Calculated results with some random noise added

compound, symmetry, case, method, remark, result
baddeleyite-type HfO2, -, Mg_{Hf}–C_{O} complex, approximate HSE06, -, binding energy (positive if they attract) (C_O(+3) + Mg_Hf(-2) → C_O–Mg_Hf(+1)) 2.91 eV
low quartz (SiO2), -, Li_{i}–V_{Si} complex, approximate HSE06, v_Si(-3) may not be converged, binding energy (positive if they attract) (v_Si(-3) + Li_i(+1) → v_Si–Li_i(-2)) 5.27 eV
β-Ga2O3, -, Sn_{Ga}–Sn_{Ga} complex, approximate HSE06, -, binding energy (positive if they attract) (Sn_Ga(+1) + Sn_Ga(+1) → Sn_Ga–Sn_Ga(+2)) -0.44 eV
anatase TiO2, No. 141, Mg_{Ti}–F_{O} complex, approximate HSE06, -, binding energy (positive if they attract) (between neutral defects) 2.71 eV